Learned estimates of DFT results

| Compound | Space group | Theory | α_dir(589 nm) [per μm] |
|---|---|---|---|
| KMgMoCl6 | P-31c, trigonal | ML-r2SCAN+U+rVV10 shifted to the HSE06 gap | 0.0 |
| RbLiLa2S4 | C2, monoclinic | ML-r2SCAN+rVV10 shifted to the HSE06 gap | 0.0 |
| C13H14AuClN2O4S2 | P-1, triclinic | ML-r2SCAN+rVV10 shifted to the HSE06 gap | 0.0 |
| KRbTeSe | P-3, trigonal | ML-r2SCAN+rVV10 shifted to the HSE06 gap | 0.1 |
| Al3NiBi2As2O12 | C2/c, monoclinic | ML-r2SCAN shifted to the HSE06 gap | 0.0 |
| Fr2RbCeBr6 | Pc | ML-r2SCAN+U shifted to the HSE06 gap | 0.0 |
| Sr2Ir3O8 | C2/m, monoclinic | ML-r2SCAN shifted to the HSE06 gap | 30.8 |
| C5H5Ag2Cl2NTe | P21/c, monoclinic | ML-r2SCAN+rVV10 shifted to the HSE06 gap | 0.0 |